## KMoSbO6 (P41, #76)
ML-hybrid DFT (HSE06) results
predicted band gap: 3.76 eV

## NiPtS2 (P63mc)
ML-DFT (r2SCAN) results
B0: 127 GPa